Compound & Symmetry & System & Theory & Remark & Result \\
\hline
Ni2In3 on c-BN(001) & - & - & ML-r2SCAN & - & interfacial energy γ 4.97 J m⁻² \\
Zn2AlAsSe2 & Cc & neutral Se vacancy, Se-rich & ML-r2SCAN & - & E$_{form}$ 3.87 eV \\
Se$_{2}$TeZn & I-43m, no. 217 & Se vacancy (v$_{\mathrm{Se}}$) diffusion, ion charge: -2, path: the easiest & ML-HSE06 on a learned potential's paths & - & migration energy 0.75 eV \\
Ba$_{2}$O$_{5}$Te & C2/c, no. 15 & - & ML-r2SCAN & - & electronic dielectric constant 3.65 \\
monolayer GaS on Sn(100) & - & - & ML-r2SCAN+rVV10 & - & rigid work of separation 0.30 J m⁻² \\
AlCo2B2 & Fddd & (013) surface & ML-r2SCAN & - & work function φ 4.94 eV \\
MgO$_{12}$Sc$_{6}$Si & R-3, no. 148 & O$_{\mathrm{i}}$ & ML-r2SCAN with HSE06 band edges & further charges may be stable & (+/0) donor level above the valence band 1.00 eV \\
Bi$_{2}$Ge$_{4}$Se$_{7}$ & R-3m, no. 166 & - & ML-r2SCAN & - & formation energy per atom -0.24 eV/atom \\